SrBiSbO$_6$ [P$\bar{3}$1c], oxygen-site vacancy ($\mathrm{V_{O}}$)
functional: ML-HSE06
remark: further charges may be stable
transition level above valence band (+1/0): 1.95 eV

tristrontium tungstate [R$\bar{3}$], oxygen-site vacancy ($\mathrm{V_{O}}$)
functional: ML-HSE06
remark: further charges may be stable
transition level above valence band (+1/0): 4.09 eV

La3CuSnSe7 [P63], Zr on La's site
functional: ML-DD-RSH-CAM
remark: further charges may be stable
transition level above valence band (+1/0): 1.86 eV

Al2TiO5 [Cmcm], interstitial H
functional: ML-r2SCAN with HSE06 band edges
remark: further charges may be stable
transition level above valence band (+1/0): 3.73 eV